A fitted model's guesses for real and hypothetical materials.

| Formula | Functional | Remark | W_sep [J/m2] |
|---|---|---|---|
| Y6WO12(10-11) [R-3] covered by VFeSb(100) [F-43m], fit 2 | ML-r2SCAN+rVV10 | this method failed a lab check | 1.67 |